Within ML-r2SCAN with hybrid band edges, the GaN/a-BBiO3 interface (remark: a learned potential made the glass; this method failed a lab check) is found to have a conduction band discontinuity (barrier for electrons) of 1.22 eV.
V2B (Pmn21) was studied in ML-r2SCAN, quasi-harmonic to first order, where its r²SCAN orientation-averaged coefficient of linear thermal expansion at 300 K equals 5.7 ×10⁻⁶ K⁻¹.
A neutral Ca vacancy in Ca2SnSiO5 (Ima2) (Ca-rich) was studied in ML-r2SCAN+U, where its formation energy E_f equals 6.20 eV.
Within ML-DFT-r2SCAN, Na2SnZnSe4 (I-4m2) is found to have an electron effective mass of 0.264 m_0.
Fe4GePo (#8) was studied in ML-DFT-r2SCAN, where its E_f equals 0.11 eV atom⁻¹.
Ba2F2S(0 0 1) (#139) (from the bulk band edges) was studied in ML-r2SCAN+rVV10, where its ionisation energy equals 5.64 eV.
GaNi on amorphous ZrO2 was studied in ML-DFT-r2SCAN (remark: a learned potential made the glass; this method failed a lab check), where its effective work function of the metal on the dielectric equals 4.06 eV.
Within ML-r2SCAN with HSE06 band edges, GaN(000-1) covered by ScSb (remark: this method failed a lab check) is found to have a Schottky barrier Φn of 0.30 eV.
Within ML-r2SCAN+rVV10, Si3Ge(112) [diamond structure (110)] on tetragonal BaTiO3(110) (remark: this method failed a lab check) is found to have a work of separation (WoS) of 1.81 J/m².
Within ML-DFT-r2SCAN, C12H21NO2 (Cc) is found to have a static relative permittivity of 3.62.
Within ML-DFT-PBEsol, C4Lu2ScTc (#71) is found to have a bulk elastic modulus of 193 GPa.
Ag2Ni2Pt3 (#139) was studied in ML-DFT-r2SCAN, where its predicted energy band gap equals 0.00 eV.
the SrGd2O4(001)/InP(111)B heterointerface was studied in ML-r2SCAN+rVV10 with HSE06 band edges (remark: 4f levels left out), where its valence band discontinuity ΔEv (positive if higher in SrGd2O4) equals -1.93 eV.
amorphous 60.6ZrO2–14.3Y2O3–25.1HfO2 (mol%) was studied in ML-r2SCAN+rVV10 (remark: a learned potential made the glass), where its mass density ρm equals 6.33 g/cm3.
Within ML-r2SCAN+rVV10, Ag47BiS24 (#166) (at T = 300 K) is found to have a lattice thermal conductivity κl in the absence of isotopic disorder of 0.35 W/m-K.
Within ML-r2SCAN+rVV10 with HSE06 band edges, hydrogen in an interstitial position (H_i) in AlBaGaTe4 (#125) (under the most favorable growth conditions for the defect) (remark: further charges may be stable) is found to have a ΔHf (EF = E_VBM + Eg/2) of 1.60 eV.